Machine-learning estimates, not calculations

estimated r2SCAN+rVV10 run on VNi3(112) on an As(0001) substrate finished: work of separation = 2.04 J/m²